| crystal | system | theory | heat of solution with respect to the pure elemental solute [eV] |
|---|---|---|---|
| platinum (Pt) | Si as a dilute alloying solute | ML-DFT (r2SCAN) | -1.4 |